Task: estimate the ML-r2SCAN meta-GGA result for ZrFe6Ga (Cmmm).
Answer: square root of the mean-square Fermi velocity 3.62 ×10⁵ m/s

Task: estimate the ML-r2SCAN meta-GGA result for In1 Sc1 Zr1 (P4/nmm).
Answer: square root of the mean-square Fermi velocity 3.28 ×10⁵ m/s

Task: estimate the ML-r2SCAN meta-GGA result for MnPtGe (P-62m).
Answer: square root of the mean-square Fermi velocity 4.76 ×10⁵ m/s

Task: estimate the ML-r2SCAN meta-GGA result for Al5 Ca2 Pt3 (C222).
Answer: square root of the mean-square Fermi velocity 4.63 ×10⁵ m/s

Q: What does ML-r2SCAN meta-GGA give for Bi4 Ni1 Pd3 Sr2 (P4̄m2)?
A: The square root of the mean-square Fermi velocity is 5.23 ×10⁵ m/s.

Q: What does ML-r2SCAN meta-GGA give for Co2 Ga5 La4 (P2/m)?
A: The square root of the mean-square Fermi velocity is 3.21 ×10⁵ m/s.

Q: What does ML-r2SCAN+rVV10 give for Na3Pu2ZrSe6 (C2/m)?
A: The square root of the mean-square Fermi velocity is 1.23 ×10⁵ m/s.

Q: What does ML-r2SCAN meta-GGA give for La6Ag3Zn (P21/m)?
A: The square root of the mean-square Fermi velocity is 1.86 ×10⁵ m/s.

Q: What does ML-r2SCAN meta-GGA give for Ga5 Sc4 V1 (P4/mmm)?
A: The square root of the mean-square Fermi velocity is 3.96 ×10⁵ m/s.

Q: What does ML-r2SCAN meta-GGA give for La3Ir4Ga2 (C2/m)?
A: The square root of the mean-square Fermi velocity is 3.83 ×10⁵ m/s.

Task: estimate the ML-r2SCAN meta-GGA result for Sc4TaCr4Si6Rh12 (Pnma).
Answer: square root of the mean-square Fermi velocity 2.00 ×10⁵ m/s

Task: estimate the ML-r2SCAN meta-GGA result for Co4 Si7 Zr4 (I4/mmm).
Answer: square root of the mean-square Fermi velocity 2.51 ×10⁵ m/s

Q: What does ML-r2SCAN meta-GGA give for Ni18 Si8 Sr1 Y1 (Pmmn)?
A: The square root of the mean-square Fermi velocity is 2.34 ×10⁵ m/s.

Task: estimate the ML-r2SCAN meta-GGA result for Pd1 Sb1 Tb1 (Pnma).
Answer: square root of the mean-square Fermi velocity 3.18 ×10⁵ m/s

Task: estimate the ML-r2SCAN+rVV10 result for Ni1 Se4 V2 (P3̄m1).
Answer: square root of the mean-square Fermi velocity 1.70 ×10⁵ m/s

Q: What does ML-r2SCAN meta-GGA give for Ge2 In2 Ir3 S10 Y10 (Cmcm)?
A: The square root of the mean-square Fermi velocity is 4.12 ×10⁵ m/s.

Task: estimate the ML-r2SCAN meta-GGA result for La3Pd2AuAl3 (P-62m).
Answer: square root of the mean-square Fermi velocity 3.94 ×10⁵ m/s

Q: What does ML-r2SCAN meta-GGA give for Hf6Mo5Sb (Immm)?
A: The square root of the mean-square Fermi velocity is 3.18 ×10⁵ m/s.

Q: What does ML-r2SCAN meta-GGA give for Al1 Ca1 Cu3 Ge2 (P4/m)?
A: The square root of the mean-square Fermi velocity is 7.26 ×10⁵ m/s.

Task: estimate the ML-r2SCAN meta-GGA result for Hf1 Mo8 Zr3 (R3m).
Answer: square root of the mean-square Fermi velocity 5.79 ×10⁵ m/s

Q: What does ML-r2SCAN meta-GGA give for Bi1 Ce1 Co3 Pu3 (Pmmn)?
A: The square root of the mean-square Fermi velocity is 1.43 ×10⁵ m/s.

Q: What does ML-r2SCAN meta-GGA give for As1 Cr1 Rh5 (P4/mmm)?
A: The square root of the mean-square Fermi velocity is 3.64 ×10⁵ m/s.

Task: estimate the ML-r2SCAN meta-GGA result for HoZrAl10 (P63/mmc).
Answer: square root of the mean-square Fermi velocity 6.15 ×10⁵ m/s

Task: estimate the ML-r2SCAN meta-GGA result for S1 Sb1 Sc4 Se2 (P2/m).
Answer: square root of the mean-square Fermi velocity 4.37 ×10⁵ m/s